Fe3Mg2P7Rh9 (P1, triclinic); ML-DFT-r2SCAN; estimated band gap Eg 0.00 eV
SrRhPdGe2 (C2/m); ML-DFT-r2SCAN; estimated band gap Eg 0.00 eV
Mo2NbO6 (P-31m, trigonal); ML-DFT-r2SCAN; estimated band gap Eg 0.00 eV
C2H8N8O6Ta (C2/c, monoclinic); ML-r²SCAN+rVV10; estimated band gap Eg 2.28 eV